compound  space group  theory  hydrostatic bulk modulus [GPa]
MgPt2GeSi  I4mm  ML-r2SCAN  131
RhPtZnAl  F-43m  ML-r2SCAN  194
Co2AlGe3  Pmm2  ML-r2SCAN  132
Zr2Zn17P4Rh2Au6  Pm  ML-r2SCAN  112